Machine-learning estimates, not calculations

1. HfZrO4 (Pc), substitutional Fe on the Hf sublattice next to Si on the Hf site, an ordered alloy: estimated HSE06 binding energy of the complex formed via Fe_Hf(-2) + Si_Hf(-1) → Fe_Hf–Si_Hf(-3) 0.07 eV